Surrogate-model predictions

surrogate r2SCAN run on tetragonal ZrO2, O-vacancy-assisted migration of O-site As, 1- charge state finished: migration barrier = 2.94 eV
ML-estimated r2SCAN run on fcc Al, O hopping between interstitial positions finished: migration barrier = 1.05 eV
ML-predicted r2SCAN run on zinc-blende GaP, Na hopping between interstitial positions, 1+ charge state finished: migration barrier = 1.02 eV
surrogate r2SCAN run on zinc-blende GaAs, Ge hopping between interstitial positions, 2- charge state finished: migration barrier = 1.02 eV
ML-predicted r2SCAN run on ZnSe (F-43m), P migration by the vacancy mechanism, zinc-blende, on Zn's site, paired with a vacancy of Zn, charge -1 finished: migration barrier = 2.03 eV
ML-r2SCAN run on SiC (P63mc), Mn migration by the vacancy mechanism, 4H, on Si's site, paired with a vacancy of Si, charge -1 finished: migration barrier = 4.18 eV
estimated r2SCAN run on LiTaO3 (R3c), Au migration by the interstitial mechanism, rhombohedral, charge +1 finished: migration barrier = 0.88 eV
surrogate HSE06 run on corundum Al2O3, Bi hopping between interstitial positions, 1+ charge state finished: migration barrier = 1.72 eV
surrogate HSE06 run on orthorhombic Si2N2O, Ar hopping between interstitial positions, 2- charge state finished: migration barrier = 1.22 eV
ML-predicted r2SCAN run on zinc-blende BAs, Ca hopping between interstitial positions, 2+ charge state finished: migration barrier = 1.93 eV
ML-estimated r2SCAN run on LaAlO3 (R-3c), Pd migration by the interstitial mechanism, rhombohedral, charge 0 finished: migration barrier = 0.9 eV
estimated HSE06 run on rutile TiO2, Ti-vacancy-assisted migration of Ti-site Ta, 3- charge state finished: migration barrier = 2.44 eV
estimated r2SCAN run on polar orthorhombic HfO2, N hopping between interstitial positions, 3+ charge state finished: migration barrier = 0.88 eV
ML-predicted r2SCAN run on rutile GeO2, In hopping between interstitial positions, 3+ charge state finished: migration barrier = 0.64 eV
ML-predicted HSE06 run on wurtzite BeO, Fe hopping between interstitial positions, 1+ charge state finished: migration barrier = 1.08 eV
ML-HSE06 run on fluorite-type CaF2, I hopping between interstitial positions, 1+ charge state finished: migration barrier = 1.19 eV
surrogate r2SCAN run on C (Fd-3m), W migration by the vacancy mechanism, diamond-cubic, on C's site, paired with a vacancy of C, charge -1 finished: migration barrier = 7.99 eV
estimated HSE06 run on bixbyite Sc2O3, Pd hopping between interstitial positions, 2+ charge state finished: migration barrier = 1.83 eV
ML-estimated r2SCAN run on zinc-blende AlAs, Ge hopping between interstitial positions, 1+ charge state finished: migration barrier = 1 eV
surrogate r2SCAN run on ordered zinc-blende Si0.5Ge0.5, Cr hopping between interstitial positions, 1- charge state finished: migration barrier = 0.79 eV
ML-estimated HSE06 run on α-quartz SiO2, H hopping between interstitial positions, 1+ charge state finished: migration barrier = 0.42 eV
estimated r2SCAN run on bixbyite In2O3, H hopping between interstitial positions, 1+ charge state finished: migration barrier = 0.84 eV
ML-predicted r2SCAN run on NiSi (Pnma), In migration by the vacancy mechanism, orthorhombic, on Si's site, paired with a vacancy of Si finished: migration barrier = 2.02 eV
estimated r2SCAN run on bixbyite Y2O3, Cl hopping between interstitial positions, 1+ charge state finished: migration barrier = 1.62 eV
ML-estimated r2SCAN run on La2O3 (P-3m1), Br migration by the interstitial mechanism, hexagonal, charge -1 finished: migration barrier = 1 eV
ML-r2SCAN run on garnet Y3Al5O12, As hopping between interstitial positions, 5+ charge state finished: migration barrier = 1.66 eV
ML-predicted r2SCAN run on zinc-blende CdTe, Te-vacancy-assisted migration of Te-site Se, 2+ charge state finished: migration barrier = 1.21 eV
ML-estimated r2SCAN run on TiN (Fm-3m), Nb migration by the vacancy mechanism, rock-salt, on N's site, paired with a vacancy of N finished: migration barrier = 4.02 eV
ML-r2SCAN run on diamond-cubic Si, As hopping between interstitial positions, 3+ charge state finished: migration barrier = 1.39 eV
ML-predicted r2SCAN run on fcc Rh, Rh-vacancy-assisted migration of Rh-site Ag finished: migration barrier = 1.86 eV
ML-HSE06 run on bulk 2H-MoS2, O hopping between interstitial positions, neutral charge state finished: migration barrier = 1.52 eV
estimated r2SCAN run on ZnO (P63mc), Nb migration by the vacancy mechanism, wurtzite, on Zn's site, paired with a vacancy of Zn, charge +1 finished: migration barrier = 1.92 eV